Estimated by a model fitted to DFT

Within estimated r2SCAN+rVV10, FeNi (001) with a Nb (110) overlayer is found to have a work of separation of 4.3 J/m2.

Ir₂P (111) with a CuAu (110) overlayer was studied in estimated r2SCAN+rVV10, where its work of separation equals 2.96 J/m2.

P-31c Ti3O(0001) on Fd-3m LaNi2(111) was studied in estimated r2SCAN+rVV10, where its work of separation equals 3.08 J/m2.

Within estimated r2SCAN+rVV10, Pnma LaLuO3(100) on Ibam SiS2(110) is found to have a work of separation of 0.3 J/m2.

the ZrSi (111)/Re (0001) interface was studied in estimated r2SCAN+rVV10 (remark: this method has passed no lab check, and failed one on pairs that react), where its work of separation equals 3.82 J/m2.

Zn(0001) on B-ended TiB2(0001) (aluminium diboride structure) was studied in estimated r2SCAN+rVV10 (remark: this method has passed no lab check, and failed one on pairs that react), where its work of separation equals 2.53 J/m2.

Within estimated r2SCAN+rVV10, SnO₂ (110) with a BaO₂ (110) overlayer is found to have a work of separation of 0.87 J/m2.

FeAl₃Si₂ (100) with a TaN (101̄1) (P6̄m2) overlayer was studied in estimated r2SCAN+rVV10, where its work of separation equals 3.33 J/m2.

V (100) with a Hf₂Ge (211) overlayer was studied in estimated r2SCAN+rVV10, where its work of separation equals 3.82 J/m2.

Mg(0001) on GeO2(101) (rutile structure) was studied in estimated r2SCAN+rVV10 (remark: this method failed a lab check: a work of adhesion's change between two substrates), where its work of separation equals 3.19 J/m2.

Within estimated r2SCAN+rVV10, PdGa (111) with a PtAl (111) overlayer is found to have a work of separation of 3.74 J/m2.

Within estimated r2SCAN+rVV10, the Al-terminated Ti₃AlC₂ (0001)/Li (110) interface (remark: this method has passed no lab check, and failed one on pairs that react) is found to have a work of separation of 1.73 J/m2.

Fm-3m HfO2(111) on Fm-3m MnO(100) was studied in estimated r2SCAN+rVV10, where its work of separation equals 1.33 J/m2.

Within estimated r2SCAN+rVV10, R-3m KTbS2(0001) on R-3m Cs2O(0001) is found to have a work of separation of 0.46 J/m2.

Within estimated r2SCAN+rVV10, HfB₁₂ (110) with a Ti (0001) overlayer is found to have a work of separation of 6.03 J/m2.

Within estimated r2SCAN+rVV10, R-3c Ti2O3(11-20) on Immm V3B4(001) is found to have a work of separation of 3.62 J/m2.

Within estimated r2SCAN+rVV10, SiTe₂ (011̄1) with a HfMo₂ (100) overlayer is found to have a work of separation of 3.69 J/m2.

Cr₅B₃ (001) with an YGe₃ (010) overlayer was studied in estimated r2SCAN+rVV10, where its work of separation equals 5.28 J/m2.

Au (110) with a Mo₂GaC (0001) overlayer was studied in estimated r2SCAN+rVV10, where its work of separation equals 3.5 J/m2.

the Nb₂C (011̄1)/Pb (111) interface was studied in estimated r2SCAN+rVV10 (remark: this method has passed no lab check, and failed one on pairs that react), where its work of separation equals 1.9 J/m2.

Within estimated r2SCAN+rVV10, RbBr (100) with a GdNbO₄ (110) overlayer is found to have a work of separation of 0.71 J/m2.

Mo₅Ge₃ (101) with a Mo₅Si₃ (101) overlayer was studied in estimated r2SCAN+rVV10, where its work of separation equals 4.62 J/m2.

Within estimated r2SCAN+rVV10, Fm-3m NiSi2(111) on Pm-3m HoMg(110) is found to have a work of separation of 2.79 J/m2.

Ba₃P₂O₈ (0001) with a NbPd₃ (112) overlayer was studied in estimated r2SCAN+rVV10 (remark: this method failed a lab check: work of separation), where its work of separation equals 0.82 J/m2.